Estimates, from a fitted model

Columns: ML-estimated formation enthalpy [eV per atom]; ML-estimated linear thermal expansivity [10⁻⁶/K]; ML-estimated Hill shear modulus [GPa]; ML-estimated total thermal conductivity [W/(m K)]; ML-estimated Debye temperature Θ_D [kelvin]
CuAs3, -0.03 9.5 33.5 4.58 290
Sn2HfTe6, -0.48 14.1 15.8 0.97 160
La4HgO7, -3.22 11.1 45.4 2.00 310
SbAg, 0.02 20.2 15.3 21.8 160
NbNi2Cl9, -1.21 24.6 11.0 1.26 200
Mg3(AsO4)2, -2.39 9.0 47.5 4.83 520
Cu2SbHO5, -1.18 9.1 40.7 3.73 370
GdNi13, -0.13 11.7 78 46.1 410
Ni3(ClO4)2, -0.60 22.5 29.8 3.56 390
pyrochlore Dy2Zr2O7, -3.84 8.7 92 1.92 510
Ti5MnBiO4, -2.04 11.0 69 2.89 400
Bi2CdSe4, -0.41 14.0 17.7 0.78 170
TiCu3 [P63/mmc], -0.09 13.9 54 25.4 360
SbZn3, -0.04 19.2 25.2 27.5 220
H5C6SBr, 0.04 32.9 4.35 2.40 210
Cd2N6, 0.53 20.6 15.5 2.96 240
RuBiO3, -1.16 8.9 63 3.62 360
HoGaO3, -3.14 8.8 89 6.7 500
Mg5Pb3, -0.14 20.3 20.5 4.91 220
In2BeO4, -2.22 8.1 75 11.6 490
Sc2CuO4, -2.99 10.0 66 7.1 520
ErMn3AgTe3Se2, -0.82 10.1 18.8 0.88 180
Ru2Si, -0.38 9.3 108 13.7 430
GdF, -2.88 15.6 39.7 4.75 270